Properties predicted by machine learning for known or invented materials

Formula, Space group, Method, F_vib(1000 K) [meV atom⁻¹]
Ni3Rb8O8, #12, ML-r2SCAN+U, -400
Sc2SrS4, #63, ML-r2SCAN, -339